Properties predicted by machine learning for known or invented materials (not calculations):

NaLaH14C12O5 [P21] by ML-HSE06 => high-frequency dielectric constant 2.65
YNa5F8 [I-4m2] by ML-r2SCAN => high-frequency dielectric constant ε_∞ (r2SCAN) 1.97
Sb2SO4·H2O [P21] by ML-r2SCAN => high-frequency dielectric constant 3.70
TlCuF4 [I4/mcm] by ML-HSE06 => high-frequency dielectric constant 3.21